ML-r²SCAN predicts that tetragonal NaGd2Ga3Si2O12 in I41/acd has a bulk modulus of 169 GPa.